| Crystal | Method | Remark | Static dielectric constant ε$_0$ |
|---|---|---|---|
| 77.3SiO$_2$–19.6ZrO$_2$–3.1B$_2$O$_3$ glass (mol%) | ML-r2SCAN | a learned potential made the glass | 5.39 |
| 30.7Ta$_2$O$_5$–42.5BaO–17.3Ga$_2$O$_3$–9.4Y$_2$O$_3$ glass (mol%) | ML-r2SCAN | a learned potential made the glass | 14.7 |
| 36.8In$_2$O$_3$–43.6BaO–13.5Ga$_2$O$_3$–6GeO$_2$ glass (mol%) | ML-r2SCAN | a learned potential made the glass | 14.2 |
| 82HfO$_2$–18MgO glass (mol%) | ML-r2SCAN | a learned potential made the glass | 18.3 |
| 46.1ZnO–17In$_2$O$_3$–32.7GeO$_2$–4.2Ga$_2$O$_3$ glass (mol%) | ML-r2SCAN | a learned potential made the glass | 12.5 |
| As$_{57}$Sb$_{12}$Te$_{21}$Ag$_{10}$ glass | ML-r2SCAN | a learned potential made the glass | 29.3 |
| 61SnO$_2$–24HfO$_2$–15TiO$_2$ glass (mol%) | ML-r2SCAN | a learned potential made the glass | 16.6 |
| amorphous Zr46Al41Y8Ti5 oxide | ML-r2SCAN | a learned potential made the glass | 17.2 |
| amorphous In73Ga21Sn6 oxide | ML-r2SCAN | a learned potential made the glass | 15.3 |
| 27.4In$_2$O$_3$–47.1SnO$_2$–25.5ZnO glass (mol%) | ML-r2SCAN | a learned potential made the glass | 15.4 |
| amorphous Ge46N42Si12 oxide | ML-r2SCAN | a learned potential made the glass | 6.16 |
| Ge$_8$Se$_{50}$S$_{42}$ glass | ML-r2SCAN | a learned potential made the glass | 6.30 |
| Hf$_{0.6}$Sr$_{0.4}$O$_{1.029}$N$_{0.381}$ glass | ML-r2SCAN | a learned potential made the glass | 16.6 |
| 98SiO$_2$–2Al$_2$O$_3$ glass (mol%) | ML-r2SCAN | a learned potential made the glass | 3.84 |
| Ge$_{11}$Se$_{66}$S$_{23}$ glass | ML-r2SCAN | a learned potential made the glass | 6.86 |
| amorphous Ta75Nb13Ga7Al5 oxide | ML-r2SCAN | a learned potential made the glass | 17.6 |